Approximate values from a learned model for materials that may not exist.

With an ML model of the study of adsorption in HSE06+D4 (starting from r²SCAN's structures), we obtain for a (001) slab of SnNb2O6 (tin niobate) (space group P21/m, monoclinic) an adsorption energy ΔE_H calculated with HSE06+D4 of 0.48 eV.
Calculations on Pb(111) on a Sr-terminated SrZrO3(010) substrate with ML-r²SCAN+rVV10 (remark: this method failed a lab check) yield a W_sep of 0.53 J/m2.
With ML-r²SCAN+rVV10 with HSE06 band edges, we obtain for LaCuO2(01-12) contacted by Sr3SnO(111) (remark: this method failed a lab check) an n-SBH of 0.88 eV.
With ML-r²SCAN, we obtain for Ca3As4Ir2S3 (space group P63/mmc, hexagonal) a G of 37.9 GPa.
With ML-r²SCAN, we obtain for MgSi6IrRu7 (space group Pmmm, orthorhombic) a bulk modulus K of 254 GPa.
Calculations on Ra2ScAmO6 (space group Fm-3m) with ML-r²SCAN yield a static dielectric constant κ of 25.0.
Calculations on the TiN(100)–single-layer SnSe interface with ML-r²SCAN+rVV10 with HSE06 band edges (remark: this method failed a lab check) yield an n-SBH of 0.09 eV.
With ML-r²SCAN, we obtain for ZnMg2Te3 (space group P63/mcm, hexagonal) a static dielectric constant κ of 16.8.
Calculations on a neutral Ca vacancy in Ca4Th2Cr3Mo2PO24 (space group I41/amd) (Ca-rich) with ML-r²SCAN yield a defect formation energy of 8.79 eV.
With ML-r²SCAN, we obtain for Ca3Sb2 (calcium antimonide) (space group Ia-3, cubic) (at T = 300 K) an isotopically pure lattice thermal conductivity of 2.59 W/m·K.
Calculations on As on P's site in Na8SnP4 (space group Fd-3m) with ML-DD-RSH-CAM (remark: further charges may be stable) yield a transition level ε(0/−1) measured from the VBM of 2.13 eV.
Calculations on amorphous Si47Nb39Ni14 oxide with ML-r²SCAN+rVV10 (remark: a learned potential made the glass) yield a formation energy of -2.79 eV per atom.